Estimated by a model fitted to DFT

monoclinic hafnium oxide (space group P2₁/c, #14), tungsten incorporated on the hafnium sublattice next to the iron interstitial | estimated HSE06 hybrid DFT | binding energy for (W_Hf-Feᵢ)′′ from W_Hf′ + Feᵢ′ (positive = bound): 0.93 eV
α-SnO (space group P4/nmm), N on O's site next to Ti on Sn's site | ML-estimated HSE06 hybrid DFT | binding energy for (N_O-Ti_Sn)× from N_O′ + Ti_Sn× + h⁺ (positive = bound): 0.21 eV
alpha-alumina, beryllium incorporated on the aluminum sublattice next to carbon incorporated on the oxygen sublattice | surrogate HSE06 hybrid DFT | binding energy for Fermi level at the valence band maximum (positive = bound): 2.14 eV
cubic yttrium oxide (space group Ia-3, #206), fluorine interstitial next to the nitrogen interstitial | ML-HSE06 hybrid DFT | binding energy for (Fᵢ-Nᵢ)′′ from Fᵢ′ + Nᵢ′ (positive = bound): 0.04 eV
ordered Hf₀.₅Zr₀.₅O₂ (space group Pc, #7), carbon incorporated on the zirconium sublattice next to tungsten incorporated on the zirconium sublattice, an ordered alloy | ML-HSE06 hybrid DFT | binding energy for (C_Zr-W_Zr)••••• from C_Zr••• + W_Zr•• (positive = bound): 0.02 eV
α-quartz silica (space group P3₂21, #154), carbon incorporated on the oxygen sublattice next to the vanadium interstitial | surrogate HSE06 hybrid DFT | binding energy for (C_O-vanadiumᵢ)′ from C_O′ + vanadiumᵢ× (positive = bound): 3.56 eV
β-gallium oxide (space group C2/m, #12), lutetium incorporated on the gallium sublattice next to the manganese interstitial | ML-predicted HSE06 hybrid DFT | binding energy for (Lu_Ga-Mnᵢ)× from Lu_Ga× + Mnᵢ× (positive = bound): 0.12 eV
wurtzite aluminum nitride (space group P6₃mc, #186), hafnium incorporated on the aluminum sublattice next to the lithium interstitial | ML-estimated HSE06 hybrid DFT | binding energy for neutral pair from neutral constituents (positive = bound): 1.49 eV
CuAu-I ordered InGaAs2 (space group P-4m2), Zr on In's site next to interstitial Mn, an ordered alloy | ML-HSE06 hybrid DFT | binding energy for (Zr_In-Mnᵢ)•• from Zr_In• + Mnᵢ• (positive = bound): -0.08 eV
wurtzite ZnO (space group P63mc), F on O's site next to interstitial Na | surrogate HSE06 hybrid DFT | binding energy for (F_O-Naᵢ)•• from F_O• + Naᵢ• (positive = bound): -0.53 eV
cuprous oxide (space group Pn-3m, #224), silver incorporated on the copper sublattice next to sodium incorporated on the copper sublattice | ML-HSE06 hybrid DFT | binding energy for Fermi level in the middle of the gap (positive = bound): 0.06 eV
4H-silicon carbide (space group P6₃mc, #186), nitrogen incorporated on the carbon sublattice next to the chlorine interstitial | estimated HSE06 hybrid DFT | binding energy for Fermi level in the middle of the gap (positive = bound): -0.26 eV
α-quartz germanium dioxide (space group P3₁21, #152), niobium incorporated on the germanium sublattice next to tellurium incorporated on the oxygen sublattice | ML-estimated HSE06 hybrid DFT | binding energy for (Nb_Ge-Te_O)•• from Nb_Ge• + Te_O• (positive = bound): -0.09 eV
wurtzite gallium nitride (space group P6₃mc, #186), phosphorus incorporated on the nitrogen sublattice next to the chromium interstitial | estimated HSE06 hybrid DFT | binding energy for Fermi level at the conduction band minimum (positive = bound): 0.38 eV
carbon (space group Fd-3m, #227), substitutional magnesium dopant next to a substitutional titanium dopant | ML-estimated HSE06 hybrid DFT | binding energy for (Mg_C-Ti_C)• from Mg_C• + Ti_C× (positive = bound): 4.23 eV
cubic indium phosphide (space group F-43m, #216), fluorine incorporated on the phosphorus sublattice next to the fluorine interstitial | ML-HSE06 hybrid DFT | binding energy for Fermi level at the conduction band minimum (positive = bound): 1.31 eV